# Output of a DFT surrogate for known or invented materials (not first-principles results)

a-Ga–Ge–Te–Se (40 at.% Ga, 27 at.% Ge, 21 at.% Te and 12 at.% Se) | ML-r2SCAN+rVV10 (remark: a learned potential made the glass) | formation energy per atom: -0.1 eV atom⁻¹
a-Ga–Sb–S (15 at.% Ga, 29 at.% Sb and 56 at.% S) | ML-r2SCAN+rVV10 (remark: a learned potential made the glass) | formation energy per atom: -0.4 eV atom⁻¹
amorphous Sb29As8Se63 | ML-r2SCAN+rVV10 (remark: a learned potential made the glass) | formation energy per atom: -0.1 eV atom⁻¹
amorphous Fe80H20 at 3.081 g/cm³ | ML-r2SCAN+rVV10 (remark: a learned potential made the glass) | formation energy per atom: 0.4 eV atom⁻¹
a-Ti–Si–S (8 at.% Ti, 48 at.% Si and 44 at.% S) | ML-r2SCAN+rVV10 (remark: a learned potential made the glass) | formation energy per atom: -0.4 eV atom⁻¹
TaSc amorphous alloy (atomic ratio Ta:Sc = 50:50, density 3.016 g/cm³) | ML-r2SCAN+rVV10 (remark: a learned potential made the glass) | formation energy per atom: 0.4 eV atom⁻¹
a-TiNbTaHfOx (Ti:Nb:Ta:Hf = 40:28:23:9) | ML-r2SCAN+rVV10 (remark: a learned potential made the glass) | formation energy per atom: -3.1 eV atom⁻¹
amorphous Co54Fe18B21Ta7 | ML-r²SCAN (remark: a learned potential made the glass) | formation energy per atom: 0.0 eV atom⁻¹
amorphous Hf48Sr24Zr22Al6 oxynitride with 42% N | ML-r2SCAN+rVV10 (remark: a learned potential made the glass) | formation energy per atom: -2.7 eV atom⁻¹
a-Si–As–Te–Se (18 at.% Si, 6 at.% As, 17 at.% Te and 59 at.% Se) | ML-r2SCAN+rVV10 (remark: a learned potential made the glass) | formation energy per atom: -0.2 eV atom⁻¹
amorphous C70Nb21Ta9 at 2.917 g/cm³ | ML-r2SCAN+rVV10 (remark: a learned potential made the glass) | formation energy per atom: 0.3 eV atom⁻¹
a-Sn–Ge–Te (38 at.% Sn, 38 at.% Ge and 24 at.% Te) | ML-r2SCAN+rVV10 (remark: a learned potential made the glass) | formation energy per atom: 0.1 eV atom⁻¹